# Neural-network predictions for possibly hypothetical materials (not simulated directly)

At the ML-r2SCAN+rVV10 level, C8H16Br2O4Pu (P-1) shows a distance to the next valence band of its spin of 0.024 eV. At the ML-r2SCAN+U+rVV10 level, monoclinic ordered CrBr0.5Cl1.5 (Pm) shows a distance to the next valence band of its spin of 0.059 eV. At the ML-r2SCAN meta-GGA level, cubic Al4GaCuO8 (F-43m) shows a distance to the next valence band of its spin of 0.000 eV. At the ML-r2SCAN+rVV10 level, triclinic V3U2Cs4Te12P (P-1) shows a distance to the next valence band of its spin of 0.034 eV. According to ML-r2SCAN+U, monoclinic Mn5MgGe4O16 (Pm) has a distance to the next valence band of its spin of 0.154 eV. At the ML-r2SCAN+U level, Fe2In9Si4O24 (C2/m) shows a distance to the next valence band of its spin of 0.825 eV. At the ML-r2SCAN+U+rVV10 level, monoclinic MgCr2NaCl8 (P2/m) shows a distance to the next valence band of its spin of 0.502 eV. According to ML-r2SCAN+U, Mg2MnSeS2O12 (P321) has a distance to the next valence band of its spin of 0.015 eV. At the ML-r2SCAN+U level, triclinic MnZnLa2O6 (P-1) shows a distance to the next valence band of its spin of 0.038 eV. According to ML-r2SCAN+U, tetragonal V2Mn2BaO8 (I41/acd) has a distance to the next valence band of its spin of 0.000 eV. At the ML-r2SCAN+U level, orthorhombic Pt3FeO6 (Cmmm) shows a distance to the next valence band of its spin of 0.660 eV. According to ML-r2SCAN+U, monoclinic AsMn2InO6 (Pc) has a distance to the next valence band of its spin of 0.035 eV. According to ML-r2SCAN+U, monoclinic PbCo2GaMg3O8 (C2/c) has a distance to the next valence band of its spin of 0.029 eV. At the ML-r2SCAN meta-GGA level, triclinic AgCd2Cr4TiO16 (P1) shows a distance to the next valence band of its spin of 0.484 eV. At the ML-r2SCAN meta-GGA level, monoclinic UTl2Li2Se4 (C2/m) shows a distance to the next valence band of its spin of 0.204 eV. According to ML-r2SCAN+U, Co2Ti2Ga2O9 (Pbam) has a distance to the next valence band of its spin of 0.001 eV.